Task: estimate the ML-DFT-r2SCAN result for monoclinic PdAuAs4 (space group #14).
Answer: mean imaginary part of the interband dielectric function from 800 to 2500 nm 27.0

Q: What does ML-DFT-r2SCAN give for tetragonal ThMg8Zn2Pd13 (space group #81)?
A: The mean imaginary part of the interband dielectric function from 800 to 2500 nm is 43.6.

Q: What does ML-DFT-r2SCAN give for cubic Nb4Sn2C (space group #227)?
A: The mean imaginary part of the interband dielectric function from 800 to 2500 nm is 40.2.

Task: estimate the ML-r²SCAN+rVV10 result for monoclinic CoNb2S6 (space group #12).
Answer: mean imaginary part of the interband dielectric function from 800 to 2500 nm 5.7

Task: estimate the ML-DFT-r2SCAN result for orthorhombic Mn11Pb8 (space group #62).
Answer: mean imaginary part of the interband dielectric function from 800 to 2500 nm 44.1

Task: estimate the ML-DFT-r2SCAN result for cubic YRuRhSi (space group #216).
Answer: mean imaginary part of the interband dielectric function from 800 to 2500 nm 35.3

Q: What does ML-DFT-r2SCAN give for tetragonal ZrTi2YN (space group #123)?
A: The mean imaginary part of the interband dielectric function from 800 to 2500 nm is 32.0.

Q: What does ML-DFT-r2SCAN give for tetragonal Nb2Rh9Al (space group #123)?
A: The mean imaginary part of the interband dielectric function from 800 to 2500 nm is 49.4.

Q: What does ML-DFT-r2SCAN give for tetragonal BaMn2Co4Ge2 (space group #139)?
A: The mean imaginary part of the interband dielectric function from 800 to 2500 nm is 27.4.

Task: estimate the ML-DFT-r2SCAN result for Ba2Pt2Ir (space group Immm).
Answer: mean imaginary part of the interband dielectric function from 800 to 2500 nm 16.8

Task: estimate the ML-DFT-r2SCAN result for Ag2HfSb (space group P63/mmc).
Answer: mean imaginary part of the interband dielectric function from 800 to 2500 nm 19.9

Q: What does ML-DFT-r2SCAN give for orthorhombic LaCu2Zn4Si (space group #25)?
A: The mean imaginary part of the interband dielectric function from 800 to 2500 nm is 40.3.

Q: What does ML-r²SCAN+rVV10 give for orthorhombic CuTeSe (space group #62)?
A: The mean imaginary part of the interband dielectric function from 800 to 2500 nm is 14.1.

Q: What does ML-DFT-r2SCAN give for monoclinic Ta2VIr (space group #8)?
A: The mean imaginary part of the interband dielectric function from 800 to 2500 nm is 54.8.

Q: What does ML-DFT-r2SCAN give for tetragonal ordered CaSi2In0.5Ga1.5 (space group #115)?
A: The mean imaginary part of the interband dielectric function from 800 to 2500 nm is 18.6.

Q: What does ML-DFT-r2SCAN give for rhombohedral SrV3Si6As3 (space group #160)?
A: The mean imaginary part of the interband dielectric function from 800 to 2500 nm is 20.7.

Task: estimate the ML-DFT-r2SCAN result for rhombohedral Ca8Hf4CN7 (space group #166).
Answer: mean imaginary part of the interband dielectric function from 800 to 2500 nm 11.0

Task: estimate the ML-r²SCAN+rVV10 result for tetragonal CaIn6Bi2 (space group #123).
Answer: mean imaginary part of the interband dielectric function from 800 to 2500 nm 71.9

Task: estimate the ML-DFT-r2SCAN result for orthorhombic Ni7Pt5 (space group #21).
Answer: mean imaginary part of the interband dielectric function from 800 to 2500 nm 55.7

Task: estimate the ML-r²SCAN+rVV10 result for Ba2Sn2As2In (space group P4mm).
Answer: mean imaginary part of the interband dielectric function from 800 to 2500 nm 11.7

Task: estimate the ML-DFT-r2SCAN result for rhombohedral Y3TiIn7As3Ir2Pt4 (space group #166).
Answer: mean imaginary part of the interband dielectric function from 800 to 2500 nm 29.0

Q: What does ML-DFT-r2SCAN give for cubic Ga7Ge2 (space group #229)?
A: The mean imaginary part of the interband dielectric function from 800 to 2500 nm is 88.6.

Q: What does ML-DFT-r2SCAN give for monoclinic CaPd3Bi3 (space group #12)?
A: The mean imaginary part of the interband dielectric function from 800 to 2500 nm is 39.8.

Q: What does ML-DFT-r2SCAN give for tetragonal Ir2HfGa (space group #123)?
A: The mean imaginary part of the interband dielectric function from 800 to 2500 nm is 9.6.